Rough figures, taken from calculations and perturbed at random

bixbyite In2O3 [Ia-3, no. 206], (Mo_{In} + Ge_{In}) complex
functional: approximate HSE06
E_bind ((Ge_{In}–Mo_{In})••• from Ge_{In}• + Mo_{In}••, energy released on pairing): -0.29 eV

monoclinic ZrO2, (F_{O} + C_{O}) complex
functional: approximate HSE06
transition level ε(5+/-) measured from the VBM: 2.51 eV

2H-WS2 [P6_3/mmc, no. 194], (V_{W} + Re_{W}) complex
functional: approximate HSE06
remark: the donor level of Re_W is probably too deep
E_bind ((Re_{W}–V_{W})′ from Re_{W}• + V_{W}′′, energy released on pairing): 1.31 eV

polar orthorhombic HfO2 [Pca2_1, no. 29], (Zr_{Hf} + Y_{Hf}) complex
functional: approximate HSE06
E_bind ((Y_{Hf}–Zr_{Hf})′ from Y_{Hf}′ + Zr_{Hf}×, energy released on pairing): 0.18 eV

zinc-blende InP [F-43m], O on P's site next to O on P's site
functional: approximate HSE06
E_bind (n-type limit, EF = Ec, energy released on pairing): 0.87 eV

rutile SnO2 [P4_2/mnm, no. 136], (H_{i} + In_{Sn}) complex
functional: approximate HSE06
E_bind ((In_{Sn}–H_{i})× from In_{Sn}′ + H_{i}•, energy released on pairing): 1.12 eV

Si, (As_{Si} + As_{Si}) complex
functional: approximate HSE06
transition level ε(2+/+) measured from the VBM: 0.62 eV

alpha-quartz SiO2 [P3_221, no. 154], (Na_{i} + Mg_{Si}) complex
functional: approximate HSE06
transition level ε(0/-) measured down from the CBM: 5.58 eV

MgO, (Ga_{Mg} + F_{O}) complex
functional: approximate HSE06
E_bind (neutral pair from neutral constituents, energy released on pairing): 2.68 eV

W, migration of the Sn_{W}–V_{W} pair
functional: approximate r2SCAN
energy barrier for three-dimensional migration: 2.84 eV

diamond-cubic C, migration of the Hf interstitial, net charge 0
functional: approximate r2SCAN
energy barrier for three-dimensional migration: 3.41 eV

beta-SiC, (V_{C} + O_{C}) complex
functional: approximate HSE06
transition level ε(3+/2+) measured from the VBM: 0.58 eV

Cu [Fm-3m], Ge migration by the vacancy mechanism, fcc, on Cu's site, paired with a vacancy of Cu
functional: approximate r2SCAN
energy barrier for three-dimensional migration: 1.07 eV

ZnO, migration of the Sb interstitial, triply positive
functional: approximate r2SCAN
remark: In r2SCAN a form with the displaced host atom further from the guest, or the host further rearranged, lies up to 0.3 eV below the lowest compact form
Em in the (0 0 1) plane: 1.32 eV

AlN, (O_{N} + C_{N}) complex
functional: approximate HSE06
E_bind (neutral pair from neutral constituents, energy released on pairing): 3.83 eV

zinc-blende SiGe [F-43m, no. 216], (B_{Si} + As_{Si}) complex, long-range-ordered alloy
functional: approximate HSE06
remark: As_Si–B_Si(0) can rearrange into a lower defect; B_Si(-1) can rearrange into a lower defect
E_bind (neutral pair from neutral constituents, energy released on pairing): 1.43 eV